β-Al₁.₂₅In₀.₅Ga₀.₂₅O₃/β-(AlₓGa₁₋ₓ)₂O₃ (x = 0.625) heterostructure grown on β-Al₀.₅Ga₁.₅O₃(−201)
functional: an ML model of a dielectric-dependent hybrid+SOC
remark: this method failed a lab check
valence-band edge of β-Al₁.₂₅In₀.₅Ga₀.₂₅O₃ above that of β-Al₁.₂₅Ga₀.₇₅O₃: 0.47 eV

SrHf0.5Sn0.5O3/Na0.5Ag0.5TaO3 on SrSn0.5Ti0.5O3(001)
functional: an ML model of a dielectric-dependent hybrid+SOC
remark: this method failed a lab check
valence-band edge of SrHf₀.₅Sn₀.₅O₃ above that of Na₀.₅Ag₀.₅TaO₃: -1.06 eV